Surrogate-model predictions

{"formula": "triclinic Nb₂Se₉(001)/orthorhombic Ba₃P₄(010)", "xc": "ML-r2SCAN+rVV10", "interface separation energy [J/m²]": 0.8}
{"formula": "fcc Rh(100)/rhombohedral TlErS₂(0001)", "xc": "ML-r2SCAN+rVV10", "remark": "this method failed a lab check: work of separation", "interface separation energy [J/m²]": 1.2}
{"formula": "B20 PdGa(110)/orthorhombic InS(100)", "xc": "ML-r2SCAN+rVV10", "remark": "this method failed a lab check: work of separation", "interface separation energy [J/m²]": 1}
{"formula": "cubic Laves phase YPt₂(100)/tetragonal SrGa₄(112)", "xc": "ML-r2SCAN+rVV10", "interface separation energy [J/m²]": 2.3}